These calculated values have been blurred a little, so none is exact

- HfO2, interstitial Mn atom [+3], polar orthorhombic, unpaired electrons: 4: approximate r2SCAN (remark: r2SCAN's barrier changed by +0.44 eV from the smaller supercell to the larger, so it may not be converged in the cell's size) migration barrier (along [0 0 1]) 2.33 eV